Rough figures, taken from calculations and perturbed at random

theta-Al2O3 (space group C2/m), complex of Mg replacing an Al atom and a vacancy on the Al site by approximate HSE06 (remark: Mg_Al–v_Al can rearrange into a lower defect) -> binding energy (positive if they attract) (Mg_Al(-1) + v_Al(0) → Mg_Al–v_Al(-1)) 0.18 eV
bixbyite In2O3, complex of Ge replacing an In atom and a Ge_In substitution by approximate HSE06 -> binding energy (positive if they attract) (Fermi level at the conduction band's bottom) -0.44 eV
monoclinic HfO2 (space group P21/c), complex of nitrogen in place of one oxygen atom and titanium substituting for hafnium by approximate HSE06 -> binding energy (positive if they attract) (N_O(-1) + Ti_Hf(-1) → N_O–Ti_Hf(-2)) -0.27 eV